Values estimated by a neural network for real and hypothetical materials (not calculations).

formula	symmetry	case	method	remark	result
Mn5Zn2Si	I4/mmm	(114) surface	ML-DFT (r2SCAN)	-	work function 4.49 eV
CsKTiI6O18	No. 2	titanium self-interstitial (Ti(i))	ML-r2SCAN with HSE06 band edges	further charges may be stable	transition level above valence band (+1/0) 2.85 eV
Al3Cu/ZrO2	-	-	ML-DFT (r2SCAN)	a learned potential made the glass; this method failed a lab check	effective work function 3.62 eV
film of ScRu on diamond(111)	-	-	ML-r2SCAN with HSE06 band edges	this method failed a lab check	electron barrier 4.21 eV